These notes report only estimates from a machine-learned model of what the named methods would give, not calculations or measurements. Some random noise has been added.

For an interstitial W atom placed at the Sc (hcp)-on-Ge(001) interface (remark: an idealized interface), the ML-r2SCAN meta-GGA segregation energy per dopant atom is -2.51 eV.
The ML-r2SCAN meta-GGA functional places the minimum segregation energy (interface minus semiconductor interior, at the most favourable site) for S on a host lattice site located at the Si(001)/Ca₅Ge₃ boundary (remark: an idealized interface) at -3.6 eV.
When the Au interstitial located at the SiGe(001)/LaSi boundary (remark: an idealized interface) is treated with ML-r2SCAN meta-GGA, the dopant segregation energy (best interface site relative to the semiconductor interior, negative if the interface is preferred) is -2.66 eV.
We report the ML-r2SCAN meta-GGA dopant segregation energy for C at a site normally held by Si at an interface site in the CaAl₂/Si(001) stack (remark: an idealized interface) as -0.2 eV.
For reference, the ML-r2SCAN meta-GGA energy of segregation (dopant at the optimal interface site minus dopant in the semiconductor) for N on a host lattice site at the plane of contact between Y (hcp) and Ge(001) (remark: an idealized interface) is about -4.2 eV.
The ML-r2SCAN meta-GGA prediction for the segregation energy (minimum dopant energy over interface sites minus its energy within the semiconductor) of an extra Pd atom between lattice sites at the boundary between Ge(001) and a film of ScSb (relaxed from COD 1527139) (remark: an idealized interface) is about -1.45 eV.
In this work, the dopant segregation energy (best interface site relative to the semiconductor interior, negative if the interface is preferred) for the Mn_i defect where YSe meets Si(001) (remark: an idealized interface) at the ML-r2SCAN meta-GGA level is about -1.6 eV.
System: an interstitial F atom at the interface of Si(001) with an overlayer of NiGa (remark: an idealized interface); functional: ML-r2SCAN meta-GGA; segregation energy per dopant atom: -1.4 eV.
In this work, the energy of segregation (dopant at the optimal interface site minus dopant in the semiconductor) for an extra C atom between lattice sites at the interface of Nb₃Ge (A15) on Ge(111) (remark: an idealized interface) at the ML-r2SCAN meta-GGA level is about -4.1 eV.
When a single Co interstitial located at the Si(001)/WB (relaxed from COD 9008954) boundary (remark: an idealized interface) is treated with ML-r2SCAN meta-GGA, the interface segregation energy (lowest-energy interface site minus semiconductor bulk site) is -2.3 eV.
The value we adopt for the ML-r2SCAN meta-GGA interfacial segregation energy (energy at the preferred interface site, taking the semiconductor interior as zero) of As occupying one Si site at the interface between Re and SiGe(110) (remark: an idealized interface) is -0.71 eV.
In ML-r2SCAN meta-GGA, the interface segregation energy (referenced to the dopant inside the semiconductor, negative if the best interface site attracts it) associated with substitutional In on the Si site at the interface that Si(001) forms with NbGe₂ (remark: an idealized interface) is about -1.7 eV.
For the NbGe₂ (CrSi2 type)/Si(110) interface with the Ni interstitial (remark: an idealized interface), the dopant segregation energy expected from ML-r2SCAN meta-GGA is -1.66 eV.
With ML-r2SCAN meta-GGA, the segregation energy per dopant atom for a substitutional S atom located at the Si(111)/Zr₅Ge₃ (Mn5Si3 type) boundary (remark: an idealized interface) is -2.5 eV.
For the segregation energy (negative when the best interface site is more stable than a site inside the semiconductor) of one O atom in an interstitial position in the interfacial region of ZrSi₂/SiGe(110) (remark: an idealized interface), ML-r2SCAN meta-GGA yields -1.51 eV.
The ML-r2SCAN meta-GGA segregation energy (dopant energy at the best interface site minus that inside the semiconductor) for Pd at an interstitial site in the interfacial region of Pd (fcc)/Ge(001) (remark: an idealized interface) is -1.8 eV.
The ML-r2SCAN meta-GGA value of the dopant segregation energy (best interface site relative to the semiconductor interior, negative if the interface is preferred) for the Ni_i defect sitting between the a-Sc₀.₆La₀.₄O₁.₅ film and the Si(001) surface (remark: an idealized interface; a learned potential made the glass) is -0.41 eV.
